Rough figures, taken from calculations and perturbed at random

crystal  symmetry  case  theory  pairing energy (energy released on pairing) for n-type limit, EF = Ec [eV]
HfSiO4  I41/amd  B on Si's site next to La on Hf's site  approximate HSE06  -0.4